Estimates, from a fitted model

For each compound: ML-estimated θ_D [kelvin]; ML-estimated tensile modulus [GPa]
YCrGe3: 290 140
CeGe3Te: 230 100
NbCu2: 380 200
SmGaPt: 210 90
Si8.26Ni4Sb3.74: 390 140
Ca2SbN2F: 360 90
As12EuRh4: 320 160
B2Si3: 790 260
YP2Ru3: 410 250
BaCrMoAs2: 270 100
Mn3B2: 700 350
Tl2Ni3 (P63/mmc, no. 194): 230 100
TaReGe: 300 270
Sb4TePb2O14: 320 110
HfAuNi: 280 180
Tm0.45Y0.55: 200 65
Ba2LiGdAg2Te5: 180 47
Cu2Sn: 290 110
Mn3RhSi: 470 210
BaCr2P2: 350 100
PtBi2Au: 150 74
LiAuGe3: 250 67
ZrAs1.501P0.079Se0.39 (P4/nmm, no. 129): 360 160
Ca(AlCd)2: 290 77
InHgCuSe3: 180 51
Ba2Lu4Cu5TeO16: 390 170
ZrRu2Si2: 420 260
Zn0.58Ni0.44O0.147Pt0.833: 260 180
YP2Au4 (P42/mnm, no. 136): 190 80
Li2O5: 470 58
BaRu2Sm2: 160 49
Se6Cl: 140 19